Machine-learning estimates, not calculations

Formula, Method, Remark, Work of separation W_sep [J/m^2]
SrTl(110) [Pm-3m] on top of SrCO₃(001) [Pnma], ML-predicted r2SCAN+rVV10, this method failed a lab check: work of separation, 0.9
P-6m2 WC(10-10) on Pnma NiSi(001), ML-predicted r2SCAN+rVV10, -, 3.5
I41/amd ScVO4(100) on I4/mmm Sm2O2Te(101), ML-predicted r2SCAN+rVV10, -, 1
P213 CoSi(100) on Pm-3m YZn(100), ML-predicted r2SCAN+rVV10, -, 3.4
P63/mmc Tl(0001) on P4/nmm PbBrF(001), ML-predicted r2SCAN+rVV10, this method failed a lab check: work of separation, 0.3
YB₁₂(111) [Fm-3m] on top of Ti₂AlN(0001) [P6₃/mmc], ML-predicted r2SCAN+rVV10, -, 8.6
P63/mmc Er(10-11) on Cmcm LaRh(001), ML-predicted r2SCAN+rVV10, -, 2.2
I41/amd YSi2(001) on I-43m Ca4Al6O13(100), ML-predicted r2SCAN+rVV10, this method failed a lab check: work of separation, 0.7